| crystal | space group | functional | electrical resistivity at 300 K [μΩ·cm] |
|---|---|---|---|
| Ca5Pd2 | C2/c | ML-r²SCAN | 25.7 |